Calculated results with some random noise added

{"formula": "ferroelectric orthorhombic HfO₂", "case": "O monovacancy adjacent to an Y atom occupying a Hf lattice site", "xc": "approximate hybrid DFT (HSE06)", "(0/−1) thermodynamic transition level below the conduction band edge [eV]": 1.05}
{"formula": "sapphire (Al₂O₃)", "case": "Al monovacancy adjacent to a Ca atom occupying an Al lattice site", "xc": "approximate hybrid DFT (HSE06)", "remark": "Ca_Al–v_Al(+2) can rearrange into a lower defect; the host may rearrange around Ca_Al–v_Al(+2); Ca_Al–v_Al(+1) can rearrange into a lower defect; a lower state of Ca_Al–v_Al(+1) may be missing; Ca_Al–v_Al can rearrange into a lower defect", "(+2/+1) thermodynamic transition level below the conduction band edge [eV]": 7.59}
{"formula": "cubic Sc₂O₃", "sg": "Ia3̄, cubic", "case": "N atom occupying an O lattice site adjacent to an Al atom occupying a Sc lattice site", "xc": "approximate hybrid DFT (HSE06)", "(0/−1) thermodynamic transition level below the conduction band edge [eV]": 3.27}
{"formula": "diamond cubic Si", "sg": "Fd-3m", "case": "Au on Si's site", "xc": "approximate hybrid DFT (HSE06)", "remark": "at or just beyond a band edge in HSE06", "(+2/+1) thermodynamic transition level below the conduction band edge [eV]": 0.76}
{"formula": "CaF2", "sg": "Fm-3m", "case": "Ca vacancy", "xc": "approximate hybrid DFT (HSE06)", "(−1/−2) thermodynamic transition level below the conduction band edge [eV]": 7.61}
{"formula": "GaN", "case": "Mg atom occupying a Ga lattice site adjacent to a Li atom occupying a Ga lattice site", "xc": "approximate hybrid DFT (HSE06)", "remark": "the host may rearrange around Li_Ga–Mg_Ga(0)", "(0/−1) thermodynamic transition level below the conduction band edge [eV]": 2.46}
{"formula": "HfZrO4", "sg": "Pc", "case": "Ga on Hf's site next to Ti on Hf's site, an ordered alloy", "xc": "approximate hybrid DFT (HSE06)", "remark": "the host may rearrange around Ga_Hf–Ti_Hf(+1); the host may rearrange around Ga_Hf–Ti_Hf(+2)", "(+2/+1) thermodynamic transition level below the conduction band edge [eV]": 4.91}